At the ML-DFT (r2SCAN) level, ZrAl3 on AlGaN2(000-1) shows an interface energy of 0.46 J/m².